The numbers that follow are not calculations or measurements: all are machine-learned estimates of what the specified method would give. Some random noise has been added.

The table lists the surrogate r2SCAN relaxed work of adhesion for the Ag(111)/rock salt-type TaN(001) junction incorporating O at a dose of 1.2e15 cm^-2 (remark: not checked against measurements) as about 0.2 J/m².
This section concerns a layer of AgMg(110) on a substrate of Si-ended Ti3SiC2(0001) (312 MAX structure) with 7.8e14 Mg atoms per square centimetre sandwiched between them (remark: this method has passed no lab check, and failed one on pairs that react), whose relaxed interfacial work of separation in surrogate r2SCAN+rVV10 is 1.72 J/m2.
The surrogate r2SCAN functional places the relaxed separation work (lower of the values for leaving the impurity on the film or on the substrate) for a film of Pd(111) on tugarinovite-type MoO2(-101) with C at a dose of 1.1e15 cm^-2 at the interface (remark: not checked against measurements) at 1.1 J/m2.
What does surrogate r2SCAN give for the interfacial work of separation of Na(110) on corundum-type Al2O3(0001) with a sheet density of 8.2e14 F atoms per cm² trapped beneath the film (remark: not checked against measurements)? about 1.7 J/m2.
For Tl(0001) deposited over 8.7 atoms/nm² of B on aluminium diboride-type MgB2(10-11) (remark: not checked against measurements), the relaxed interfacial work of separation expected from surrogate r2SCAN is 0.88 J/m².
Applied to the Ta(110)/ZrN(001) (rock salt structure) interface with Cr at a coverage of 1/2 ML (remark: not checked against measurements), surrogate r2SCAN gives the impurity-modified work of separation as 3.3 J/m2.
With surrogate r2SCAN, the separation energy per unit area (after relaxation, impurity kept on the side that minimizes the energy) for the Nb(110)-on-niobium monoxide-type NbO(110) interface carrying S at a dose of 1.0e15 cm^-2 (remark: not checked against measurements) is 2.12 J/m².
Surrogate r2SCAN puts the relaxed film-substrate work of separation for a layer of W(110) on a substrate of LaPO4(010) (monazite structure) with Cl at a coverage of 1/3 ML sandwiched between them (remark: not checked against measurements) at about 0.0 J/m².
